Estimates, from a fitted model

Columns: ML-estimated band gap [eV]; ML-estimated low-frequency dielectric constant
Ag3SBr0.24I0.76, 1.03 15
MgSe$_{2}$O$_{7}$, 4.93 6.2
Er3Mg0.5Sn0.6Si0.4S7 (P63), 2.42 16
Ag2Sn0.95HgGe0.05S4, 1.41 12
GaP$_{0.5}$Sb$_{0.5}$, 1.46 14
K$_{6}$Ta$_{1.56}$Nb$_{2.44}$S$_{25}$, 1.97 9
In$_{0.92}$Al$_{0.08}$As$_{0.6}$P$_{0.4}$, 0.93 14
Yb1.8Te3Rh0.2, 0.44 20
BaHgO8W3, 1.64 24
Pb$_{0.9}$Ca$_{0.1}$S, 0.97 130
CuSb$_{0.8}$Bi$_{0.2}$S$_{2}$, 1.23 27
Cu$_{3}$Nb$_{2}$AsSe$_{11}$, 1.09 12
phosphorus pentachloride, 3.66 4.3
Ga$_{0.98}$In$_{0.02}$S, 2.52 9
OsI4, 0.88 7.2
KSbCr$_{2}$S$_{6}$, 1.13 15
GeS$_{0.7}$Se$_{0.3}$, 1.45 21
BaIn1.5Bi0.5P4O14, 4.07 9
Ag6.46Ba6Sn0.54S16, 1.81 14
Nd$_{0.92}$Pr$_{0.08}$PO$_{4}$, 7.50 11
CuBa$_{2}$AlSe$_{4}$ (I$\bar{4}$), 2.37 11
Cs5Tb2Ag3Br12Cl2, 3.92 9
Li$_{0.72}$Cs$_{1.08}$Se, 2.96 9
double perovskite Ca$_{2}$ZnTeO$_{6}$, 4.24 15
AsON, 3.57 7.7
MnSbO$_{2}$Cl, 3.02 13
Sr$_{1.41}$Eu$_{0.59}$SiSe$_{4}$, 2.17 11
MnON, 2.72 11
Rb$_{6}$Hf$_{3}$W$_{3}$SeO$_{20}$, 3.47 23
ReSrO3 (Pm-3m), 1.05 31
EuZnGeSe4, 2.15 11
In$_{4}$CuSe$_{7}$, 1.10 12